Surrogate-model predictions

diamond-cubic germanium, Te substitutional neighboring an Y substitutional (Te_Ge–Y_Ge)
functional: ML-predicted HSE
Eb (positive if bound) for neutral pair from neutral constituents: 1.73 eV

ferroelectric orthorhombic hafnia, Li at the Hf position neighboring N at the O position (Li_Hf–N_O)
functional: surrogate HSE
remark: shallow levels aren't counted
(3-/2-) triple acceptor level above the valence band: 2.87 eV

wurtzite aluminum nitride in P6_3mc, #186, C at the N position neighboring I at the N position (C_N–I_N)
functional: ML-predicted HSE
Eb (positive if bound) for C_N (q = 0) + I_N (q = +2) -> (C_N-I_N) (q = +2): 0.49 eV

rutile germania in P4_2/mnm, #136, Mn_i migration, q = +1
functional: surrogate r²SCAN
migration barrier: 0.65 eV

zinc-blende gallium phosphide in F-43m, #216, diffusion of P-site Te via P vacancies, q = +2
functional: ML-predicted HSE
migration barrier: 3.03 eV

α-aluminum oxide, Hf at the Al position neighboring Ta at the Al position (Hf_Al–Ta_Al)
functional: ML-predicted HSE
Eb (positive if bound) for Hf_Al (q = 0) + Ta_Al (q = -1) -> (Hf_Al-Ta_Al) (q = -1): 2.18 eV

monoclinic ZrO2 in P21/c, vacancy of O next to interstitial Cr
functional: ML-estimated HSE
Eb (positive if bound) for V_O (q = +2) + Cr_i (q = +2) -> (V_O-Cr_i) (q = +4): -0.23 eV

wurtzite GaN in P63mc, Mn on Ga's site next to P on N's site
functional: ML-HSE
Eb (positive if bound) for Mn_Ga (q = +1) + P_N (q = 0) -> (Mn_Ga-P_N) (q = +1): 0.81 eV

sinoite (disilicon dinitride oxide), As at the N position neighboring Te at the N position (As_N–Te_N)
functional: ML-estimated HSE
Eb (positive if bound) for As_N (q = 0) + Te_N (q = -1) -> (As_N-Te_N) (q = -1): 0.51 eV

antiferrodistortive STO, Mg at the Ti position neighboring an interstitial N atom (Mg_Ti–N_i)
functional: surrogate HSE
remark: shallow levels aren't counted
(3-/2-) triple acceptor level above the valence band: 2.33 eV

IGZO in P2/m, #10, P at the Ga position neighboring Ti at the Ga position (P_Ga–Ti_Ga), an ordered alloy
functional: ML-predicted HSE
Eb (positive if bound) for Fermi level at the valence band maximum: -0.43 eV

zinc telluride in F-43m, #216, As at the Zn position neighboring N at the Te position (As_Zn–N_Te)
functional: ML-predicted HSE
remark: shallow levels aren't counted
(2-/0) transition level above the valence band: 1.56 eV

garnet YAG in Ia-3d, #230, diffusion of O-site Cl via O vacancies, q = +3
functional: ML-estimated r²SCAN
migration barrier: 1.93 eV

rutile tin dioxide in P4_2/mnm, #136, Al at the Sn position neighboring Si at the O position (Al_Sn–Si_O)
functional: ML-HSE
remark: shallow levels aren't counted
(3+/5+) transition level above the valence band: 1.59 eV

bulk 2H-tungsten disulfide in P6_3/mmc, #194, Be_i migration, q = 0
functional: ML-estimated r²SCAN
migration barrier: 0.86 eV

calcium fluoride in Fm-3m, #225, I at the F position neighboring an interstitial Li atom (I_F–Li_i)
functional: ML-estimated HSE
remark: shallow levels aren't counted
(-/0) acceptor level above the valence band: 9.21 eV

c-silicon, B substitutional neighboring an interstitial Li atom (B_Si–Li_i)
functional: surrogate HSE
Eb (positive if bound) for Fermi level in the middle of the gap: 0.34 eV

4H-silicon carbide, Sc at the Si position neighboring an interstitial N atom (Sc_Si–N_i)
functional: ML-estimated HSE
remark: shallow levels aren't counted
(-/0) acceptor level above the valence band: 1.58 eV

cuprite copper(I) oxide, interstitial Mn atom neighboring an interstitial Na atom (Mn_i–Na_i)
functional: ML-predicted HSE
Eb (positive if bound) for neutral pair from neutral constituents: 0.69 eV

B3 aluminum arsenide, F at the As position neighboring Sc at the Al position (F_As–Sc_Al)
functional: estimated HSE
remark: shallow levels aren't counted
(2-/0) transition level above the valence band: 1.83 eV

TiO2 in I41/amd, Mo migration by the interstitial mechanism, anatase, charge +4
functional: ML-predicted HSE
migration barrier: 1.81 eV

cubic gallium arsenide, Na at the Ga position neighboring Y at the Ga position (Na_Ga–Y_Ga)
functional: ML-estimated HSE
remark: shallow levels aren't counted
(-/0) acceptor level above the valence band: 0.21 eV

ordered Hf0.5Zr0.5O2 in Pc, #7, Y at the Zr position neighboring a native Zr interstitial (Y_Zr–Zr_i), an ordered alloy
functional: ML-estimated HSE
Eb (positive if bound) for Fermi level at the host's own trapped hole's level: 0.65 eV

hexagonal La2O3 in P-3m1, Sr on La's site next to interstitial C
functional: ML-HSE
remark: shallow levels aren't counted
(+/3+) transition level above the valence band: 3.06 eV